(O₂)SbF₆ [C2/m] by ML-r²SCAN+rVV10 shifted to the HSE06 gap -> birefringence at 589 nm 0.42
KRa₂Nb₃F₂₀ [Cm] by ML-r²SCAN shifted to the HSE06 gap -> birefringence at 589 nm 0.0156
ZrTiSe₃ [C2/c] by ML-r²SCAN+U shifted to the HSE06 gap -> birefringence at 589 nm 0.58
Sr₃CaIrO₆ [R-3c] by ML-r²SCAN shifted to the HSE06 gap -> birefringence at 589 nm 0.59
TlAgMnSe₂ [I-4m2] by ML-r²SCAN shifted to the HSE06 gap -> birefringence at 589 nm 0.147
Th2N2S [P-3m1] by ML-r²SCAN shifted to the HSE06 gap -> birefringence at 589 nm 0.0188
K₆InS₄Cl [P6₃mc] by ML-r²SCAN+rVV10 shifted to the HSE06 gap -> birefringence at 589 nm 0.0090
Na₂Er₂B₂WO₁₀ [P2₁/c] by ML-r²SCAN shifted to the HSE06 gap -> birefringence at 589 nm 0.034